Machine-learning estimates, not calculations

Within ML-predicted HSE06, a nearest-neighbor pair of the In vacancy and Ca at an In site in bixbyite In2O3 in Ia-3 is found to have a binding energy (positive if they attract) (Ca_In(0) + v_In(+1) → Ca_In–v_In(+1)) of 1.57 eV.